Surrogate-model predictions

{"formula": "film of V5Si3 (100) on Nb (100)", "xc": "ML-predicted r2SCAN+rVV10", "work of separation [J/m²]": 5.44}
{"formula": "Fm-3m TaN(100) on Pm-3m YZn(100)", "xc": "ML-predicted r2SCAN+rVV10", "work of separation [J/m²]": 2.81}
{"formula": "P63mc AlN(10-10) on R-3m Ba3Nb2O8(0001)", "xc": "ML-predicted r2SCAN+rVV10", "work of separation [J/m²]": 1.83}
{"formula": "Y (0001) on top of Ta3N5 (110)", "xc": "ML-predicted r2SCAN+rVV10", "remark": "this method failed its lab check", "work of separation [J/m²]": 2.65}
{"formula": "film of Ba2Nb5O9 (001) on AuI (001)", "xc": "ML-predicted r2SCAN+rVV10", "remark": "this method failed a lab check: work of separation", "work of separation [J/m²]": 0.83}
{"formula": "film of Bi4Se3 (0001) on SrPd2 (111)", "xc": "ML-predicted r2SCAN+rVV10", "work of separation [J/m²]": 1.26}
{"formula": "film of Na (100) on CuAl (11-2)", "xc": "ML-predicted r2SCAN+rVV10", "work of separation [J/m²]": 1.16}
{"formula": "Pnnm Zr2Se(010) on P-3m1 MgCl2(0001)", "xc": "ML-predicted r2SCAN+rVV10", "remark": "this method failed a lab check: work of separation", "work of separation [J/m²]": 0.46}
{"formula": "film of YF3 (101) on Cs2S3 (110)", "xc": "ML-predicted r2SCAN+rVV10", "work of separation [J/m²]": 0.48}
{"formula": "film of La2BiO2 (103) on ScAs (100)", "xc": "ML-predicted r2SCAN+rVV10", "work of separation [J/m²]": 1.11}
{"formula": "film of NdSe (100) on PtTe2 (0001)", "xc": "ML-predicted r2SCAN+rVV10", "work of separation [J/m²]": 0.92}
{"formula": "Pb (111) on top of TaN-terminated Ta2N (10−11)", "xc": "ML-predicted r2SCAN+rVV10", "remark": "this method has passed no lab check, and failed one on pairs that react", "work of separation [J/m²]": 1.55}
{"formula": "film of YH2 (111) on Nb (100)", "xc": "ML-predicted r2SCAN+rVV10", "work of separation [J/m²]": 2.37}
{"formula": "Pm-3m PrHg(111) on P3221 SiO2(10-10)", "xc": "ML-predicted r2SCAN+rVV10", "remark": "this method failed a lab check: work of separation", "work of separation [J/m²]": 2.95}
{"formula": "film of SrCN2 (01-12) on SnO2 (110)", "xc": "ML-predicted r2SCAN+rVV10", "work of separation [J/m²]": 1.11}
{"formula": "film of Na (100) on FeNi3 (111)", "xc": "ML-predicted r2SCAN+rVV10", "work of separation [J/m²]": 1.45}
{"formula": "film of ZrTe (10-11) on Mo3B2 (110)", "xc": "ML-predicted r2SCAN+rVV10", "work of separation [J/m²]": 3.33}
{"formula": "P4/nmm WO3(001) on Pmc21 AlGaN2(100) [wurtzite (11-20)]", "xc": "ML-predicted r2SCAN+rVV10", "work of separation [J/m²]": 1.14}
{"formula": "film of ZnGeP2 (100) on LiBr (100)", "xc": "ML-predicted r2SCAN+rVV10", "work of separation [J/m²]": 0.35}
{"formula": "film of hexagonal MoTe2 (0001) on hexagonal GaN (0001)A", "xc": "ML-predicted r2SCAN+rVV10", "work of separation [J/m²]": 0.7}
{"formula": "film of ScPt3 (110) on Li2Te (110)", "xc": "ML-predicted r2SCAN+rVV10", "remark": "this method failed a lab check: work of separation", "work of separation [J/m²]": 1.76}
{"formula": "film of BaO2 (001) on CaMnO3 (010)", "xc": "ML-predicted r2SCAN+rVV10", "work of separation [J/m²]": 1.76}
{"formula": "film of Pa (101) on Hf2S (0001)", "xc": "ML-predicted r2SCAN+rVV10", "work of separation [J/m²]": 3.44}
{"formula": "film of Er (0001) on CaIn2P2 (0001)", "xc": "ML-predicted r2SCAN+rVV10", "remark": "this method failed a lab check: work of separation", "work of separation [J/m²]": 2.45}
{"formula": "film of V3B4 (001) on HfS2 (0001)", "xc": "ML-predicted r2SCAN+rVV10", "remark": "this method failed a lab check: work of separation", "work of separation [J/m²]": 1.82}
{"formula": "film of PrCd (100) on Sr4P2O (001)", "xc": "ML-predicted r2SCAN+rVV10", "remark": "this method failed a lab check: work of separation", "work of separation [J/m²]": 1.07}
{"formula": "V(110) on MgTiO3(0001) (ilmenite structure)", "xc": "ML-predicted r2SCAN+rVV10", "remark": "this method failed a lab check: a work of adhesion's change between two substrates", "work of separation [J/m²]": 2.13}
{"formula": "P213 PtAl(110) on F-43m GaAs(110)", "xc": "ML-predicted r2SCAN+rVV10", "remark": "this method failed a lab check: work of separation", "work of separation [J/m²]": 1.76}
{"formula": "Pmmn Ag3Sn(001) on Pnma Ca2Ge(100)", "xc": "ML-predicted r2SCAN+rVV10", "remark": "this method failed a lab check: work of separation", "work of separation [J/m²]": 1.28}
{"formula": "film of HfRu (110) on Nb (111)", "xc": "ML-predicted r2SCAN+rVV10", "work of separation [J/m²]": 3.85}
{"formula": "film of Ra (100) on YPt3 (100)", "xc": "ML-predicted r2SCAN+rVV10", "work of separation [J/m²]": 2.84}
{"formula": "film of Zn (0001) on HfMo2 (110)", "xc": "ML-predicted r2SCAN+rVV10", "work of separation [J/m²]": 3.35}